ML-r²SCAN+rVV10 gives double-layer ScS3 (remark: this method failed a lab check) a reversible work of separation per unit interface area of 0.339 J/m2.
ML-r²SCAN predicts that amorphous Ti–Si–Y–O–N (21.5 at.% Ti, 12.6 at.% Si, 3 at.% Y, 43.4 at.% O and 19.5 at.% N) (remark: a learned potential made the glass) has a per-atom formation energy of -2.38 eV per atom.